The following values are all machine-learning estimates of the named functional's results, rather than calculations or measurements. Some random noise has been added.

What does estimated HSE06 give for the overall cluster binding energy (all species neutral, positive when more stable than the fully separated parts) of the vacancy-centred Bi2C2V cluster in Si? 5.06 eV.
Applied to a vacancy with three In on neighbouring lattice sites in germanium, estimated HSE06 gives the full dissociation energy (cost of separating the cluster into a vacancy and individual dopants, all neutral) as about 3.0 eV.
At the estimated HSE06 level, the pair binding energy (neutral charge states, negative if unbound) for a pair of adjacent defects in germanium comprising a substitutional B atom and one Na atom in an interstitial position is 0.7 eV.
For the pair dissociation energy (energy needed to split the neutral pair into isolated neutral defects) of the Cl interstitial as a nearest neighbour of the Ru interstitial in silicon, estimated HSE06 yields about 0.6 eV.
Question: For substitutional Sr directly beside a single Zn interstitial in germanium, what is the association energy (energy released on pairing, with all species neutral) in estimated HSE06? Answer: 2.8 eV.
This section concerns one Al atom in an interstitial position and Ag at a site normally held by Si side by side in Si, whose pair dissociation energy (energy needed to split the neutral pair into isolated neutral defects) in estimated HSE06 is 2.1 eV.
For a vacant site bordered by two As and one Te in substitutional positions in germanium, the total binding energy (neutral cluster relative to all its separate neutral parts, positive if bound) expected from estimated HSE06 is 5.5 eV.
For SiGe, ordered as zinc blende (the real alloy is random) with the Li_i defect sitting right next to a single C atom replacing Ge, the estimated HSE06 binding energy (cost of moving the two defects far apart, all species neutral) is 0.4 eV.
Within the estimated HSE06 approximation, the binding energy (neutral pair relative to its separate neutral parts, positive if bound) for a single F interstitial in the first coordination shell of a single Nb atom replacing Ge in Ge takes the value 2.1 eV.
Applied to one B atom in place of a host Ge atom and a single Fe atom replacing Ge on neighbouring sites in SiGe (F-43m), estimated HSE06 gives the binding energy (cost of moving the two defects far apart, all species neutral) as about 0.0 eV.
Within estimated HSE06, the neutral complex binding energy for Pd at an interstitial site and the Mn_i defect side by side in germanium comes to 1.2 eV.
The defect binding energy (pair and separate parts all uncharged, positive means bound) obtained with estimated HSE06 for a defect pair in Ge with the Mg-on-Ge substitution next to Pd on the Ge sublattice is 1.4 eV.
System: germanium with Br on a host lattice site sitting right next to the S-on-Ge substitution (remark: all defects neutral); functional: estimated HSE06; pair binding energy: 2.5 eV.
The overall cluster binding energy (all species neutral, positive when more stable than the fully separated parts) that estimated HSE06 assigns to a single Si3PV defect in Ge is 1.06 eV.
Turning to Cr at an interstitial site trapped by a vacancy with two C on neighbouring lattice sites in germanium, the estimated HSE06 capture energy (drop in energy on adding one neutral interstitial to the neutral cluster) amounts to 4.56 eV.
If you need the neutral-state binding energy for the nearest-neighbour configuration of an interstitial Nb atom and a single Si vacancy in SiGe, estimated HSE06 gives 2.26 eV.
Based on estimated HSE06, the pair binding energy for germanium containing the Mg-on-Ge substitution and one As atom in place of a host Ge atom as nearest neighbours (remark: all defects neutral) is estimated at 1.78 eV.
Checked the estimated HSE06 pair stabilization energy (energy saved by combining two neutral defects into a neutral complex) for interstitial Ni with the Bi-on-Ge substitution as its nearest neighbour in Ge (Fd-3m) and got 0.5 eV.
